Output of a DFT surrogate (not calculations)

ML-r2SCAN meta-GGA run on Al23Ge6MoO48 [Pm] finished: static relative permittivity = 7.9
ML-r2SCAN meta-GGA run on MgSb2S4 [C2/m] finished: static relative permittivity = 18.9
ML-r2SCANh run on CaGa2O4 (calcium gallate) [Fddd] finished: static relative permittivity = 10.0
ML-r2SCAN meta-GGA run on Cs2AlF5 [P4/mmm] finished: static relative permittivity = 6.05
ML-r2SCAN meta-GGA run on La2S3O12 [P-421m] finished: static relative permittivity = 7.4
ML-r2SCAN and r2SCAN+rVV10 run on MgCdGe2As4 [I-4] finished: static relative permittivity = 14.0
ML-r2SCAN meta-GGA run on Sr3BO3P [P63/mmc] finished: static relative permittivity = 11.6
ML-r2SCAN meta-GGA run on Ca2Ti3O8 [R-3m] finished: static relative permittivity = 61.0
ML-r2SCAN meta-GGA run on PtZnLi2O4 [I-42m] finished: static relative permittivity = 9.9
ML-r2SCAN meta-GGA run on CsIO2F2 [Pca21] finished: static relative permittivity = 6.28
ML-r2SCAN meta-GGA run on HfMgLa2O6 [P21/c] finished: static relative permittivity = 26.3
ML-r2SCAN and r2SCAN+rVV10 run on SrMgS2 [R-3m] finished: static relative permittivity = 13.7
ML-r2SCANh run on SnK2Si3As6 [P3m1] finished: static relative permittivity = 11.4
ML-r2SCAN meta-GGA run on Tl5Rb10Sb3P2 [Cm] finished: static relative permittivity = 14.3
ML-r2SCAN meta-GGA run on Pd2CaS3 [P41212] finished: static relative permittivity = 16.2
ML-r2SCAN meta-GGA run on Sr6BiRuO10 [Cm] finished: static relative permittivity = 20.6
ML-r2SCAN+U and HSE06 run on Ca(VO)2(PO4)2 [P21/c] finished: static relative permittivity = 10.1
ML-r2SCAN and r2SCAN+rVV10 run on TlSe3 [P21/m] finished: static relative permittivity = 24.2
ML-r2SCAN meta-GGA run on InTmTeO6 [P-31c] finished: static relative permittivity = 12.2
ML-PBEsol+U run on Sr6Ge2PO18 [P-1] finished: static relative permittivity = 12.4
ML-r2SCAN and r2SCAN+rVV10 run on SnNaN [P63mc] finished: static relative permittivity = 11.8
ML-r2SCAN+U, with HSE06's ε∞ run on Li4FeMn3(PO4)4 [Pm] finished: static relative permittivity = 9.1
ML-r2SCAN and r2SCAN+rVV10 run on AgYSrSe2S [Cmcm] finished: static relative permittivity = 15.6
ML-r2SCAN and r2SCAN+rVV10 run on Ir2SnGa6Ba3Se18 [P1] finished: static relative permittivity = 13.7